Properties predicted by machine learning for possibly hypothetical materials.

crystal; symmetry; method; result
CdFe2F6; P42/mnm; ML-r2SCAN+U; largest atomic moment 3.51 μB
tin(II) metaphosphate; R3, #146; ML-r2SCAN+rVV10; transverse sound speed 2.36 km/s